Estimates, from a fitted model

# ML-estimated electron affinity χ [electron volts]; ML-estimated atomic volume [Å³]
SnH6Br3NO: 3.1, 16.15
CsLi2Sb: 1.7, 30.4
Sb8Te3Se9: 4.5, 28.3
Zn0.5Sn1.5N2 (#186): 4.3, 14.18
CsK2As: 0.9, 36.6
Hf3Os2S10: 5.2, 19.60
Cu0.09Li1.71Te: 2.6, 22.6
RbGd3I9Cl: 3.1, 40.7
C4B2PtCl2N4: 3.6, 18.47
CH5P2SnCl3: 3.3, 17.31
Cu2ZnN2: 3.9, 11.10
Pd3N4 (#227): 5.0, 11.85
AlC3NSeOBr5 (#14): 3.2, 26.0
CH5N2SnCl3: 3.4, 15.35
Zn0.55Sn1.45N2: 4.3, 13.68
Mg3Be2Te5: 2.8, 28.2
Fe2Se3: 4.3, 18.20
Rb2Na4Mg3As4: 2.0, 26.7
Ca3GaP3: 2.7, 23.2
In2Ni2Se5: 4.2, 22.0
BaLiSb3Te6: 4.1, 32.4
PRhBr6: 4.6, 30.2
Zn0.26Sn1.74N2: 4.3, 14.79
Cd2In2AgBiSe7: 4.8, 27.5
Rb3CBr7: 2.3, 34.4
Zn1.2Sn0.8N2: 4.1, 12.82